# Output of a DFT surrogate for real and hypothetical materials

When trigonal SrSbTaO6 (space group P312) is calculated with ML-DFT (r2SCAN), the magnitude of the hydrostatic piezoelectric strain constant is 0.00 pC/N.

We ran ML-r²SCAN + SOC on BiAuOS (space group P21) and found that its electronic band gap at the r2SCAN+SOC level is 1.16 eV.

When tetragonal Sr2PdAg3Sb4 (space group P-4m2) is calculated with ML-r²SCAN+rVV10, the lowest plasma frequency ωp is 2.57 eV.

When WMo3S8 (space group P-6m2) is calculated with ML-r²SCAN+rVV10, the hole effective mass along c is 1.66 m_e.

We ran ML-DFT (r2SCAN) on ZnMo2O7 (space group P1) and found that its lower limit of lattice thermal conductivity is 0.84 W/m·K.

We ran ML-r²SCAN+U on ZnVSiO5 (space group P-1) and found that its linear pressure coefficient of Eg is -12 meV/GPa.

We ran ML-DFT (r2SCAN) on monoclinic Th(SO3)2 (space group P21/c) and found that its C44 is 31.6 GPa.

When tetragonal TiRhGe5 (space group P4/mbm) is calculated with ML-DFT (r2SCAN), the Young's modulus (Y) is 125 GPa.

When Co(H2SO4)2(HSO4)2 (space group P21/c) is calculated with ML-r²SCAN+U+rVV10 and HSE06, the intensity of the strongest IR band is 7672 km/mol.

We ran ML-DFT (r2SCAN) on orthorhombic Zr2Rh5Sb (space group Pbam) and found that its luminous transmittance T_lum for a 10 nm thin film is 14.6 %.

When monoclinic KAgAu2Se2 (space group C2/m) is calculated with ML-r²SCAN+rVV10, the valence band DOS mass is 0.70 m_e.

We ran ML-DFT (r2SCAN) on trigonal Cr2TiN2H (space group P-3m1) and found that its spin-wave bandwidth is 449 meV.